Ba2ZnV2O8 in P21/c
functional: ML-r2SCAN
remark: without LO-TO splitting
highest Γ-point phonon frequency: 923 1/cm

monoclinic H4Cr2Si3O10 in No. 15
functional: ML-r²SCAN+U
remark: without LO-TO splitting
highest Γ-point phonon frequency: 3328 1/cm

triclinic Na7ScV2O10 in No. 2
functional: ML-r²SCAN0
remark: without LO-TO splitting
highest Γ-point phonon frequency: 903 1/cm

triclinic ZnAl2SeS3 in No. 1
functional: ML-r2SCAN
remark: without LO-TO splitting
highest Γ-point phonon frequency: 445 1/cm

hexagonal Sr2CrTaO6 in No. 194
functional: ML-r²SCAN+U
remark: without LO-TO splitting
highest Γ-point phonon frequency: 893 1/cm

monoclinic Er2CuAl4O10 in No. 14
functional: ML-r2SCAN
remark: without LO-TO splitting
highest Γ-point phonon frequency: 848 1/cm

triclinic C32H32N2O4S4 in No. 2
functional: ML-r²SCAN+rVV10
remark: without LO-TO splitting
highest Γ-point phonon frequency: 3130 1/cm

orthorhombic BaNiSnO5 in No. 62
functional: ML-r2SCAN
remark: without LO-TO splitting
highest Γ-point phonon frequency: 723 1/cm